Estimates, from a fitted model

Columns: ML-estimated enthalpy of formation [eV per atom]; ML-estimated volume per atom [Å³ per atom]; ML-estimated melting temperature [kelvin]; ML-estimated Debye characteristic temperature [kelvins]
Br3N is 0.20 30 250 121
CaW0.1Mo0.9O4 is -2.7 13.0 1700 391
Sn2ZnI4Br2 is -0.66 36 540 118
SrMg(SiO3)2 is -3.3 11.6 1700 592
vanadium(III) sulfide (V2S3) is -1.1 16.3 1500 412
yttrium zirconate (Y2Zr2O7) is -3.8 13.1 2500 582
SrSb2 is -0.70 31 1200 203
Co7Al2 is -0.24 11.7 1500 414
AgIn5O8 (P-42m) is -1.7 13.4 1700 356
bromine monochloride (BrCl) is -0.12 31 220 128
NbF is -1.6 14.6 1400 329
Ho6P2C3N2F10 is -2.9 13.8 1500 324
YSn4 is -0.44 26 970 216
GdZn13 is -0.21 15.8 1100 338
RbAuI4 (P21/c) is -0.63 41 600 98.7
ErBe2B5O11 is -3.0 9.5 1500 698
K3WO3N is -1.8 19.8 1100 232
Ca2MnS4 is -1.6 22 1400 318
Ge5Bi8Se20 is -0.35 26 930 184
Ge0.74Si0.26O2 is -2.3 12.7 1400 431
Ag3SbTe3 is -0.12 28 730 111
hydrogen selenide (H2Se) is -0.06 17.2 300 166
SbMg is -0.37 27 1000 248
BiITe3O7 is -1.1 17.8 970 211
VTeN3O13 is -0.72 14.2 480 267
ScN8O5 is -0.36 15.3 500 274
V5O2 is -1.3 11.1 2000 552
FeSb1.96S0.04 is -0.08 20 1100 336
Al0.06Ga1.94O3 is -2.3 10.4 1900 563
Fe3La2 is -0.01 21 1200 198
Li6SeO6 is -2.0 9.7 1200 606
Cu0.46Ag0.46Co2.07S4 is -0.46 15.7 1200 338